Formula; Symmetry; Method; Shear modulus μ [GPa]
PdPt2Tc3; P4/nmm; ML-r2SCAN meta-GGA; 134
Al2Cu15GaPt4Zr10; R-3; ML-DFT (PBEsol); 52